Estimates for ideal, clean interfaces

estimated r²SCAN+rVV10 gives orthorhombic InGaN2(010) [wurtzite (10-10)] covered by hexagonal TiB2(10-11) (remark: this method failed a lab check: work of separation) an ideal work of separation (W_sep) of 2.6 J/m2.
estimated r²SCAN+rVV10 gives Pm-3m NbRh3(111) on P6/mmm NbAu2(10-10) an ideal work of separation (W_sep) of 5.24 J/m2.
estimated r²SCAN+rVV10 gives cubic YB6(110) covered by orthorhombic Cu3Sn(001) an ideal work of separation (W_sep) of 1.83 J/m2.
estimated r²SCAN+rVV10 gives orthorhombic TiGe2(111) covered by hexagonal Cd(10-10) an ideal work of separation (W_sep) of 1.13 J/m2.
estimated r²SCAN+rVV10 predicts that rhombohedral B(11-20) covered by monoclinic ZrS3(001) has an ideal work of separation (W_sep) of 1.86 J/m2.
estimated r²SCAN+rVV10 predicts that C15 NdPt2(111) covered by cubic FeCo(110) has an ideal work of separation (W_sep) of 3.54 J/m2.
estimated r²SCAN+rVV10 gives tetragonal AgLaOS(001) covered by L12 CuAu3(110) (remark: this method failed a lab check: work of separation) an ideal work of separation (W_sep) of 1.87 J/m2.
estimated r²SCAN+rVV10 gives orthorhombic Bi2SiO5(100) covered by cubic TiW(111) [bcc (111)] (remark: this method failed a lab check: work of separation) an ideal work of separation (W_sep) of 4.94 J/m2.